ML estimates (not calculations)

tetragonal Ba2FeO6Ta (I4/m, #87) by ML-r2SCAN+U and HSE06 → n_max − n_min 0.008
tetragonal OSe4Sr5 (I4, #79) by ML-r2SCAN and r2SCAN+rVV10 → n_max − n_min 0.010
β-H2NiO2 by ML-r2SCAN+U+rVV10 and HSE06 → n_max − n_min 0.028
monoclinic GeO3Sn (C2, #5) by ML-DFT (r2SCAN) → n_max − n_min 0.093
SrNaScF6 (P42nm) by ML-DFT (r2SCAN) → n_max − n_min 0.023
orthorhombic Cr2PtS8 (Pbcn, #60) by ML-r2SCAN and r2SCAN+rVV10 → n_max − n_min 0.981
Ca2BaS3 (P-3m1) by ML-hybrid DFT (HSE06) → n_max − n_min 0.012
monoclinic BaCuNa7Te2 (Pc, #7) by ML-r2SCAN and HSE06 → n_max − n_min 0.074
orthorhombic BCrO4Pb (Pnma, #62) by ML-r2SCAN+U and HSE06 → n_max − n_min 0.134
rhombohedral I6Li2O18Zr (R-3, #148) by ML-DFT (r2SCAN) → n_max − n_min 0.063
GeAlP2Se6 (R3) by ML-hybrid DFT (HSE06) → n_max − n_min 0.739
triclinic KNaO (P1, #1) by ML-hybrid DFT (HSE06) → n_max − n_min 0.032
monoclinic PSScSe3 (C2/m, #12) by ML-hybrid DFT (HSE06) → n_max − n_min 0.407
Ca2SSe (R-3m) by ML-r2SCAN and r2SCAN+rVV10 → n_max − n_min 0.003
monoclinic CrO3 (P2_1/m, #11) by ML-r2SCAN and r2SCAN+rVV10 → n_max − n_min 0.505
Cs3NbAs2O9 (P63/mmc) by ML-DFT (r2SCAN) → n_max − n_min 0.069